Rough figures, taken from calculations and perturbed at random.

Next is the Cd_{Ga}–Mg_{Ga} pair in wurtzite gallium nitride, where approximate HSE06 puts the pairing energy (neutral pair from neutral constituents, positive = bound) at about 0.36 eV.
In approximate r²SCAN, the trap level E_t − E_v (2+/0) associated with P on C's site next to interstitial N in 4H-SiC (P63mc) is 0.39 eV.
For arsenene on In2Se3-oct, the conduction band discontinuity ΔE_c (positive if higher in arsenene) at the approximate r²SCAN+rVV10 with HSE06 band edges level of theory is about 1.5 eV.
The table lists the approximate r²SCAN with HSE06 band edges hole Schottky barrier for Ba3Pb on amorphous SiO2 (remark: a learned potential made the glass; doubtful) as 6.1 eV.
Evaluating the pairing energy (neutral pair from neutral constituents, positive = bound) for the Fe_{Ga}–In_{Ga} pair in wurtzite gallium nitride (P63mc) with approximate HSE06 gives about 0.15 eV.
What does approximate r²SCAN+rVV10 with HSE06 band edges give for the valence band discontinuity ΔE_v (positive if higher in ZrO2) of Fm-3m ZrO2(110) on P21/c TaON(100)? -0.50 eV.
